Properties predicted by machine learning for known or invented materials.

ML-r2SCAN+U run on CoV3(AsO4)4 (P1) finished: mh = 11.8 m_e
ML-r2SCAN+rVV10 run on Ba4As2Te (Cc) finished: mh = 0.98 m_e